Surrogate-model predictions

Compound	Method	Ideal work of separation (W_sep) [J/m^2]
tetragonal BaTiO3(100) grown on trigonal SrZn2P2(0001)	surrogate r²SCAN+rVV10	0.93
fcc Cu(110) grown on tetragonal TaP(001)	surrogate r²SCAN+rVV10	4.02